# Properties predicted by machine learning for possibly hypothetical materials (not calculations)

[ML-RPBE] ScCuEuS3 (space group Cmcm), (010) surface plane: adsorption energy of H by RPBE = 0.49 eV
[ML-r²SCAN] ZrY5S6 (space group P-3m1), (10-11) surface plane: adsorption energy of CO by r2SCAN = -1.64 eV